Machine-learning estimates, not calculations

With surrogate r2SCAN+rVV10, we obtain for rock-salt NdTe (100) on a bcc Ta (110) substrate a work of separation of 2.1 J/m².

Calculations on tetragonal Ta2Se (001) on a tetragonal W5Si3 (100) substrate with surrogate r2SCAN+rVV10 yield a work of separation of 1.2 J/m².

Calculations on orthorhombic YGe (010) on a tetragonal HfH2 (101) substrate with surrogate r2SCAN+rVV10 yield a work of separation of 2.2 J/m².

With surrogate r2SCAN+rVV10, we obtain for orthorhombic SrNbO3 (100) on a hexagonal ZnO (11-20) substrate (remark: this method failed a lab check: work of separation) a work of separation of 2 J/m².

Calculations on R-3m Pt2Te3(0001) on Pm-3m RuAl(100) with surrogate r2SCAN+rVV10 yield a work of separation of 2.5 J/m².

Calculations on Fddd TiGe2(010) on Pm-3m NdB6(111) with surrogate r2SCAN+rVV10 yield a work of separation of 1.6 J/m².

Calculations on cubic GaP (110) on a cubic Dy2O3 (110) substrate with surrogate r2SCAN+rVV10 yield a work of separation of 1.4 J/m².

Calculations on TiSi2 (001) (Cmcm) on an α-MoB (001) substrate with surrogate r2SCAN+rVV10 yield a work of separation of 3.4 J/m².

Calculations on rhombohedral NiS (11-20) on a tetragonal ZnCN2 (110) substrate with surrogate r2SCAN+rVV10 (remark: this method failed a lab check: work of separation) yield a work of separation of 0.4 J/m².

Calculations on tetragonal HfSiS (001) on a trirutile Bi2MgO6 (100) substrate with surrogate r2SCAN+rVV10 (remark: this method failed a lab check: work of separation) yield a work of separation of 1.4 J/m².

With surrogate r2SCAN+rVV10, we obtain for tetragonal Mo2B (001) on a defect chalcopyrite ZnIn2Te4 (100) substrate (remark: this method failed a lab check: work of separation) a work of separation of 2.1 J/m².

With surrogate r2SCAN+rVV10, we obtain for monoclinic Bi2In4S9 (100) on a fluorite CaF2 (110) substrate a work of separation of 0.4 J/m².

Calculations on bcc W (111) on a cubic CaTe (100) substrate with surrogate r2SCAN+rVV10 (remark: this method failed a lab check: work of separation) yield a work of separation of 1.3 J/m².

Calculations on hexagonal Sr (10-10) on a hexagonal Nb4AlC3 (0001) substrate with surrogate r2SCAN+rVV10 yield a work of separation of 1.9 J/m².

Calculations on cubic CeO2 (111) on an orthorhombic Ag2GeS3 (010) substrate with surrogate r2SCAN+rVV10 yield a work of separation of 0.8 J/m².

Calculations on the Hf (0001)/PdSi (111) interface with surrogate r2SCAN+rVV10 (remark: this method has passed no lab check, and failed one on pairs that react) yield a work of separation of 4 J/m².